Estimates for ideal, clean interfaces

* BaAgP(0001) on a CeO₂(111) substrate: ML-r2SCAN+rVV10 ideal work of separation (W_sep) 0.8 J/m2